Machine-learning estimates for materials that may not exist (not calculations).

With ML-HSE06, we obtain for RbReO3Se [P21/c] a birefringence magnitude of 0.117. Calculations on Na3OsO5 [P3121, #152] with ML-HSE06 yield a birefringence magnitude of 0.035. Calculations on Bi2V2O7 [C2, #5] with ML-HSE06, on the structure from r²SCAN+U, of the electrons alone, at long wavelengths yield a birefringence magnitude of 0.168. With ML-HSE06, we obtain for CaMgO2 [Cmc21, #36] a birefringence magnitude of 0.026. With ML-r²SCAN and r²SCAN+rVV10, we obtain for Ca6ZrS8 [Fm-3m, #225] a birefringence magnitude of 0.000. Calculations on BaSrTi10O22 [P-3] with ML-HSE06 yield a birefringence magnitude of 0.099. Calculations on Si2Se3S [Cm] with ML-r²SCAN and r²SCAN+rVV10 yield a birefringence magnitude of 0.474. With ML-HSE06, we obtain for Ba6P3N [R-3, #148] a birefringence magnitude of 0.057. Calculations on Ba3P6N11 [P-3m1, #164] with ML-r2SCAN yield a birefringence magnitude of 0.059. With ML-HSE06, we obtain for Na2P3 [Fmmm] a birefringence magnitude of 0.510. With ML-HSE06, we obtain for BaSiB2Se6 [P1, #1] a birefringence magnitude of 0.089. Calculations on RbAu [Pm-3m] with ML-r²SCAN and r²SCAN+rVV10 yield a birefringence magnitude of 0.006. Calculations on HgMn2UO6 [R3, #146] with ML-HSE06, on the structure from r²SCAN+U, of the electrons alone, at long wavelengths yield a birefringence magnitude of 0.102. Calculations on Ca3ScIrO6 [R-3c, #167] with ML-r2SCAN yield a birefringence magnitude of 0.247. With ML-HSE06, we obtain for Dy2Mo4S15 [P-1] a birefringence magnitude of 0.273. With ML-PBEsol+U, we obtain for NiMnTeO6 [P42nm] a birefringence magnitude of 0.194.